Neural-network predictions for real and hypothetical materials.

We ran ML-r²SCAN+rVV10 on amorphous Sr46Ti29Ta20Zr5 oxide (remark: a learned potential made the glass) and found that its ⟨CN_cation⟩ is 6.17.